Machine-learning estimates, not calculations

Calculations on the gold(111)/silica(100) (rutile structure) interface with ML-r²SCAN+rVV10 (remark: this method failed a lab check: a work of adhesion's change between two substrates) yield an interface separation energy of 0.39 J m⁻².
Calculations on Pnnm CuSe2(101) on Fm-3m LiF(100) with ML-r²SCAN+rVV10 (remark: this method failed a lab check: work of separation) yield a work of separation per unit area of 0.24 J m⁻².
Calculations on iridium(111)/barium oxide (100) with ML-r²SCAN+rVV10 (remark: this method failed a lab check: work of separation) yield a work of separation per unit area of 1.04 J m⁻².
With ML-r²SCAN+rVV10, we obtain for Nb<sub>2</sub>AlC(0001)/cubic hafnium oxide (111) (remark: this method failed a lab check: work of separation) a work of separation per unit area of 2.17 J m⁻².
Calculations on ZrNi<sub>3</sub>(0001)/divanadium carbide (010) with ML-r²SCAN+rVV10 yield a work of separation per unit area of 4.54 J m⁻².
With ML-r²SCAN+rVV10, we obtain for the CuPd(110)/dimolybdenum carbide (111) (ζ-Fe2N type) interface (remark: this method has passed no lab check, and failed one on pairs that react) an interface separation energy of 3.53 J m⁻².
Calculations on P4/mbm Hf3Ge2(110) on I41/amd CaCrO4(101) with ML-r²SCAN+rVV10 (remark: this method failed a lab check: work of separation) yield a work of separation per unit area of 2.81 J m⁻².
With ML-r²SCAN+rVV10, we obtain for NbIr(100)/zinc indium selenide (100) (remark: this method failed a lab check: work of separation) a work of separation per unit area of 2.15 J m⁻².
With ML-r²SCAN+rVV10, we obtain for the ruthenium(0001)/zirconium monosilicide (111) (FeB type) interface (remark: this method has passed no lab check, and failed one on pairs that react) an interface separation energy of 4.08 J m⁻².
Calculations on cobalt monogermanide (110)/trinickel silicide (110) with ML-r²SCAN+rVV10 yield a work of separation per unit area of 3.83 J m⁻².
Calculations on V<sub>3</sub>S(101)/lanthanum bromide (10-10) with ML-r²SCAN+rVV10 (remark: this method failed a lab check: work of separation) yield a work of separation per unit area of 0.7 J m⁻².
With ML-r²SCAN+rVV10, we obtain for the titanium aluminide (101)/TaN-ended tantalum nitride (11−21) (ε-TaN structure) interface (remark: this method has passed no lab check, and failed one on pairs that react) an interface separation energy of 3.24 J m⁻².
Calculations on Cmcm ScSi(010) on Pm-3m TlBr(110) with ML-r²SCAN+rVV10 (remark: this method failed a lab check: work of separation) yield a work of separation per unit area of 1.03 J m⁻².
With ML-r²SCAN+rVV10, we obtain for aluminum antimonide (110)/calcium chloride (100) a work of separation per unit area of 0.78 J m⁻².
With ML-r²SCAN+rVV10, we obtain for TmAu(100)/Pt<sub>2</sub>Ge<sub>3</sub>(201) a work of separation per unit area of 3.28 J m⁻².
Calculations on tungsten carbide (11-20)/Ag<sub>3</sub>Sn(001) with ML-r²SCAN+rVV10 yield a work of separation per unit area of 2.45 J m⁻².